Approximate values from a learned model for known or invented materials (not first-principles results):

[ML-r2SCAN+U+rVV10] Al2TiBr8 (C2/c, No. 15): electron effective mass = 29 m₀
[ML-r2SCAN meta-GGA] Ca4Y21As3Au2 (R3m, No. 160): estimated energy band gap = 0.0 eV
[an ML model of the study of adsorption in HSE06 (starting from r2SCAN's structures)] Y2HfGe2 (P4/mbm), (110) surface: HSE06 adsorption energy of O = -3.4 eV
[ML-r2SCAN+rVV10 with HSE06 band edges] CoAl(110) on La-ended La2SiO5(010) (X1 oxyorthosilicate structure): ΦBn = 2.3 eV
[ML-r2SCAN meta-GGA] Ta10Nb7Ga(001) slab (Ibam, No. 72): γ_surf = 2.4 J/m2
[ML-r2SCAN meta-GGA] Cu (I41/amd), dilute Ag solute: heat of solution with respect to the pure elemental solute = 0.6 eV
[ML-r2SCAN with HSE06 band edges] zincblende ZnO, nitrogen on the oxygen site (remark: further charges may be stable): (0/+) CTL above the VBM = 0.6 eV
[ML-r2SCAN+rVV10] stack of two SnSb2Te4 monolayers (remark: this method failed a lab check): work of separation = 0.33 J/m2
[ML-r2SCANh] GeN (Pbca, No. 61): ε_inf = 5.6
[ML-HSE06 hybrid DFT] Sc5AsSe4 (I4/m): estimated energy band gap = 0.0 eV
[ML-r2SCAN+U and PBEsol+U] MgNi3Sb2P2O12 (R-3, No. 148): ε_inf = 4.3
[ML-r2SCAN+rVV10] single-layer PdSe2 contacted by VS2: unrelaxed separation energy per unit area = 0.3 J/m2